Crystal  Symmetry  Theory  Formation energy [eV per atom]
KTa(BO3)2  R-3, No. 148  ML-r2SCAN  -2.78